Estimates for ideal, clean interfaces

Q: What does ML-predicted r²SCAN+rVV10 give for bixbyite-structured indium oxide (110) covered by silver(001) (remark: this method failed a lab check: a work of adhesion's change between two substrates)?
A: The work of separation W_sep is 1.27 J/m2.